amorphous GeMgO3 on InGaAs2
functional: ML-r²SCAN with hybrid band edges
remark: a learned potential made the glass; this method failed a lab check
barrier height for electrons going from the semiconductor to the insulator: 1.90 eV

ZrB12(100)/GaGeTe(0001) interface
functional: ML-r²SCAN+rVV10 with HSE06 band edges
remark: this method failed a lab check
n-SBH: 0.28 eV

Ba2CaRuSb3 in F222
functional: ML-r²SCAN
G-modulus: 17.4 GPa

(11-1) Na2Pb3S4 surface in C2/m
functional: ML-r²SCAN+rVV10
surface energy per unit area: 0.35 J m⁻²

(SiO2)0.471(TiO2)0.257(SrO)0.203(Y2O3)0.07 glass
functional: ML-r²SCAN
remark: a learned potential made the glass
ΔE_f: -3.20 eV atom⁻¹

MnCo2Al3 in P-3m1
functional: ML-r²SCAN
estimated E_g: 0.00 eV

ZrFeCo2O6 in C2/m, neutral O monovacancy, μ_O at the O-rich limit
functional: ML-r²SCAN
defect formation energy: 3.98 eV

LaGa6Si in P4/mmm
functional: ML-r²SCAN
bulk elastic modulus: 71 GPa

Y3Ag in contact with a-Al2O3
functional: ML-r²SCAN
remark: a learned potential made the glass
unrelaxed work of separation: 3.79 J m⁻²

film of hexagonal BN(0001) on Bi4Ge3O12(100)
functional: ML-r²SCAN+rVV10 with HSE06 band edges
barrier height for holes going from the film to the substrate: 1.43 eV

TlCuO3 in R-3c, 300 K
functional: ML-r²SCAN
isotopically pure κ_ph: 6.1 W m⁻¹ K⁻¹

Mg4Pd3Pt2 in P-3m1
functional: ML-r²SCAN
G-modulus: 45.4 GPa

(10-10) Y3CoGeS7 surface in P6_3
functional: ML-r²SCAN
E_vac − E_VBM: 5.21 eV

Tm3Te5SeS in Immm
functional: ML-r²SCAN
plasma energy ħω_p: 5.96 eV

RaMnO3 in P63/mmc, (0001) surface, from the bulk band edges
functional: ML-r²SCAN+U
E_vac − E_VBM: 4.61 eV

Si with an a-LaO1.09N0.27 overlayer
functional: ML-r²SCAN with hybrid band edges
remark: a learned potential made the glass; this method failed a lab check
barrier height for electrons going from the semiconductor to the insulator: 0.97 eV

Fm-3m NiSi2(111) on Pm-3m CoGa(110)
functional: ML-r²SCAN+rVV10
remark: this method failed a lab check
ideal work of separation: 2.64 J m⁻²

In0.5Ga0.5As0.0625Sb0.9375/In0.3125Al0.375Ga0.3125Sb on In0.75Al0.25As(001)
functional: ML-HSE06+SOC
remark: this method failed a lab check
barrier height for electrons going from the first layer to the second layer: 0.35 eV

C20H26O16Rh2 in P-1
functional: ML-r²SCAN+rVV10
effective mass of holes: 6.9 m_e

Cu2GaSn3 in Pcca, (110) surface
functional: ML-r²SCAN
surface energy per unit area: 0.59 J m⁻²

amorphous Mo58Ta26Ti16 oxide
functional: ML-r²SCAN+rVV10
remark: a learned potential made the glass
mass density: 5.28 g/cm^3

Ga36Sb32Te32 glass
functional: ML-r²SCAN+rVV10
remark: a learned potential made the glass
energy of formation: -0.11 eV atom⁻¹

β-Al0.75In0.25GaO3/β-Al0.75Ga1.25O3 heterostructure grown on β-Al0.75In0.5Ga0.75O3(−201)
functional: an ML model of a dielectric-dependent hybrid+SOC
remark: this method failed a lab check
barrier height for electrons going from the first layer to the second layer: -0.01 eV

Al10Cd3Hg2Se20 in Fd-3m
functional: ML-r²SCAN
estimated E_g: 1.18 eV